Approximate values: calculated results with some random noise added.

For I4/m Ga2Te5(121) on C2/m GaTe(20-1), the approximate r²SCAN+rVV10 with HSE06 band edges conduction offset (film less substrate) is -1.09 eV.
Next is the Ag–As complex (Ag_Cd–As_Te) in cadmium telluride CdTe (remark: the host may rearrange around Ag_Cd–As_Te(0)), where approximate HSE06 puts the binding energy (positive if they attract) (between neutral defects) at 1.06 eV.
The approximate r²SCAN prediction for the lowest energy found relative to the nearest pair (charge +2, 3.23 Å apart) of S on N's site next to Sn on Ga's site in wurtzite GaN (P63mc) is about -0.54 eV.
Checked the approximate HSE06 valence band offset (Si0.5Ge0.5 less Si) for the Si0.5Ge0.5/Si(110) interface (remark: the alloy is an ordered stand-in) and got 0.57 eV.
What does approximate r²SCAN give for the transition level above valence band (+6/+4) of the C–C complex (C_O–C_O) in monoclinic HfO2 (P2_1/c, #14) (remark: C_O–C_O(+6) may not be converged; C_O–C_O(+4) has rearranged away from the named sites; a level of C_O–C_O may be missing)? about 0.8 eV.
Applied to a bilayer with LaOBr on top of phosphorene (remark: this method failed a lab check: barrier for holes), approximate r²SCAN+rVV10 with HSE06 band edges gives the hole barrier from the lower sheet into the upper as about 2.31 eV.
Evaluating the metastable transition level below conduction band (-1/-2) for the Al–H complex (Al_Si–H_i) in β-Si3N4 (P6_3/m, #176) with approximate HSE06 gives 2.8 eV.
Estimated segregation energy at the deepest site for bismuth in aluminum at 700 K (approximate r²SCAN): about -1.2 eV.
The approximate r²SCAN with HSE06 band edges result for the electron barrier of LaSn3 on GaSb(001) (remark: this method failed its lab check) is about 0.04 eV.
We consider the Nb–vacancy complex (Nb_Sn–v_O) in cassiterite (SnO2), for which the approximate r²SCAN metastable transition level above valence band (+3/+2) is about 1.03 eV.
We report the approximate r²SCAN with HSE06 band edges electron barrier for a TaV2/O-terminated diamond(110) Schottky junction (remark: this method failed its lab check) as 4.18 eV.
Checked the approximate r²SCAN lowest energy found relative to the nearest pair (charge 0, 3.23 Å apart) for the Be–S complex (Be_Ga–S_N) in gallium nitride GaN and got 0.75 eV.
For the free energy of segregation to grain boundaries of Cu in Mo at 400 K, approximate r²SCAN yields about -1.1 eV.
According to approximate r²SCAN+rVV10 with HSE06 band edges, the hole barrier from the lower sheet into the upper for a bilayer with MgAl2S4 on top of antimonene (remark: this method failed a lab check: barrier for holes) equals about 1.19 eV.
Within the approximate HSE06 approximation, the conduction band offset (Si less Si0.75Ge0.25) for the interface of Si on Si0.75Ge0.25(001) (remark: the alloy is an ordered stand-in) takes the value -0.16 eV.
